| formula | symmetry | case | functional | remark | result |
|---|---|---|---|---|---|
| NaLiPb2Br6 | R3 | - | ML-HSE06 | - | predicted band gap Eg 4.08 eV |
| MnBe4Tl6Te5Se3 | P321 | - | ML-HSE06 | - | clamped-ion dielectric permittivity ε(∞) 9.4 |
| GaSb0.3125As0.6875/ZnSe interface on In0.0625Al0.375Ga0.5625As(001) | - | - | ML-HSE06+SOC | this method failed a lab check | conduction band offset (ZnSe relative to GaAs0.6875Sb0.3125) 0.05 eV |
| Zn4(As2Se6)3 | C2/m | (001) face | ML-r²SCAN+rVV10 | - | surface energy γ 0.16 J m⁻² |
| Ag2HgSiTe4 | I-42m | (100) face | ML-r²SCAN+rVV10 | - | surface energy γ 0.41 J m⁻² |
| Sc3Al2GaSi3O15 | P-1 | neutral gallium-site vacancy, Ga-rich chemical potentials | ML-r2SCAN | - | defect formation enthalpy ΔHf 9.59 eV |
| V6CoIr | Pm-3 | (321) face | ML-r2SCAN | - | surface energy γ 3.23 J m⁻² |
| CaGeN2(110) (I-42d)/Sb2Te3(0001) (R-3m) heterojunction | - | - | ML-r²SCAN+rVV10 with HSE06 band edges | - | valence band offset (CaGeN2 relative to Sb2Te3) -0.67 eV |
| non-crystalline Sb60Te20Ge17Ga3 | - | - | ML-r²SCAN+D3 | a learned potential made the glass | predicted bandgap without tail states 0.97 eV |
| NiRhCu6 | P4/mmm | neutral nickel-site vacancy, Ni-rich chemical potentials | ML-r2SCAN | - | defect formation enthalpy ΔHf 1.01 eV |
| LaAl(AsO4)2 | I-4m2 | (100) face, from the bulk band edges | ML-r2SCAN | - | ionisation energy 8.05 eV |
| KS2BiO8 | C2/m | - | ML-r2SCAN | - | predicted band gap Eg 4.81 eV |